Machine-learning estimates, not calculations

* P42/nmc ZrO2(001) with a Cmc21 K2Se3(010) overlayer: ML-r2SCAN+rVV10 work of separation 0.53 J/m²
* Pm-3m NdHg(110) with a Pm-3m ZrRu(110) overlayer: ML-r2SCAN+rVV10 work of separation 2.7 J/m²
* Pa-3 PdAs2(100) with an Im-3m Cr(110) overlayer: ML-r2SCAN+rVV10 work of separation 3.01 J/m²
* Nb(110) on Al-ended LiAlO2(101) (γ-LiAlO2 structure): ML-r2SCAN+rVV10 (remark: this method failed a lab check: a work of adhesion's change between two substrates) work of separation 2.07 J/m²